orthorhombic TlGd2CuS4 (space group Cmcm), V_S center / ML-r2SCAN with HSE06 band edges (remark: further charges may be stable) / (+/0) CTL above the VBM 1.24 eV
tetragonal NaTcO4 (space group I4_1/a), T = 300 K / ML-DFT-r2SCAN / lattice thermal conductivity without isotope scattering 1.02 W/m·K
orthorhombic Ba2SrSi2AgRh3 (space group Imma) / ML-DFT-r2SCAN / Drude plasma frequency calculated with r2SCAN 2.61 eV
BaMg2Al2N4 (space group P3) / ML-DFT-HSE06 / predicted VBM–CBM gap 3.39 eV
amorphous Y2O3-doped SiO2 (17.6 mol% Y2O3) / ML-DFT-r2SCAN (remark: a learned potential made the glass) / formation energy per atom -3.17 eV/atom
tetragonal Na9W3SbS16 (space group P-4), V_S center / ML-DD-RSH-CAM (remark: further charges may be stable) / acceptor ionization energy (0/-) 3.26 eV
Nd(NH2SO3)3·2H2O (space group P-1) / ML-r2SCAN+rVV10 / effective mass of electrons 1.55 mₑ
MgBeZn2Te4 (space group I-42m), (001) surface, from the bulk band edges / ML-r2SCAN+rVV10 / E_vac − E_VBM 5.39 eV
YPt3(100)/monoclinic HfO2(11-1) interface / ML-r2SCAN+rVV10 (remark: this method failed a lab check) / work of separation 1.73 J m⁻²
tetragonal BeZnGe2As4 (space group I-4), Bi_As center / ML-DD-RSH-CAM (remark: further charges may be stable) / acceptor ionization energy (0/-) 1.14 eV
Pnma IrGe(001) on Fm-3m PbS(100) / ML-r2SCAN+rVV10 with HSE06 band edges (remark: this method failed a lab check) / Schottky barrier height for electrons -0.05 eV
Pd in Ta at 900 K / ML-DFT-r2SCAN / grain-boundary segregation free energy ΔG_seg -0.51 eV
In0.6875Ga0.3125As0.875Sb0.125/AlSb on GaSb(001) / ML-HSE06+SOC (remark: this method failed a lab check) / barrier height for electrons going from In0.6875Ga0.3125As0.875Sb0.125 to AlSb 1.37 eV
tetragonal K7SiSn7 (space group I4_1/acd), T = 300 K / ML-DFT-r2SCAN / lattice thermal conductivity without isotope scattering 0.322 W/m·K
ZrSiO4(110) with a MoSi2(001) overlayer / ML-r2SCAN+rVV10 with HSE06 band edges (remark: this method failed a lab check) / Schottky barrier height for electrons 1.45 eV
NaSrCaSiO4F (space group P21/c) / ML-DFT-HSE06 / high-frequency relative permittivity 2.64
Cr3Si on Ge(110) / ML-DFT-r2SCAN / specific interfacial energy 1.94 J m⁻²
Ga3V/a-ZrO2 gate stack / ML-DFT-r2SCAN (remark: a learned potential made the glass) / W_sep (unrelaxed) 0.92 J m⁻²
amorphous Ta2O5-ZrO2-TiO2-GeO2 (35.1 mol% ZrO2, 23 mol% TiO2 and 6.8 mol% GeO2, balance Ta2O5) / ML-r2SCAN with HSE06's shift (remark: a learned potential made the glass; this method failed a lab check) / predicted band gap energy by the Tauc method 4.48 eV
Cu2SiS3(010)/Ru(10-11) interface, coincidence cell 3 / ML-r2SCAN+rVV10 (remark: this method failed a lab check) / work of separation 2.87 J m⁻²
monolayer MoSe2–a-In0.7Ga0.3O1.5 interface / ML-r2SCAN with hybrid band edges (remark: a learned potential made the glass; this method failed a lab check) / conduction band offset (In0.7Ga0.3O1.5 minus MoSe2) -1.12 eV
orthorhombic W5Ni (space group Cmmm), (010) surface plane / ML-r2SCAN+rVV10 / specific surface energy 3.38 J m⁻²
Zr3N4 (space group Fd-3m) / ML-DFT-r2SCAN / bulk modulus K 209 GPa
tetragonal Ca2ZrTiO6 (space group I4mm) / ML-r2SCANh (remark: without LO-TO splitting) / highest-frequency Γ mode without LO–TO splitting 819 cm⁻¹
Bi(0001) on top of corundum-structured In2O3(0001) / ML-r2SCAN+rVV10 (remark: this method failed a lab check) / work of separation 0.66 J m⁻²
cubic NiGaSb (space group F-43m) / ML-DFT-PBEsol / bulk modulus K 109 GPa
monoclinic PdPt5Zn6 (space group P2/m), (121) surface plane / ML-r2SCAN+rVV10 / specific surface energy 1.76 J m⁻²
amorphous Hf0.55Al0.21La0.14Sr0.1O1.19N0.36 / ML-r2SCAN+rVV10 (remark: a learned potential made the glass) / formation energy per atom -3.11 eV/atom
monoclinic KNbS3 (space group P2_1/m) / ML-r2SCAN+rVV10 / shear modulus G 14.9 GPa
monoclinic PtSnBi3 (space group C2/m), (100) surface plane / ML-DFT-r2SCAN / r2SCAN Ead(H2O) -0.22 eV
monoclinic Be3Sb2P4 (space group P2_1/c), (110) surface plane, from the bulk band edges / ML-DFT-HSE06 / E_vac − E_VBM 5.01 eV
In0.625Ga0.375As0.875Sb0.125/In0.25Al0.25Ga0.5As0.8125Sb0.1875 on GaAs(001) / ML-HSE06+SOC (remark: this method failed a lab check) / barrier height for holes going from In0.625Ga0.375As0.875Sb0.125 to In0.25Al0.25Ga0.5As0.8125Sb0.1875 0.16 eV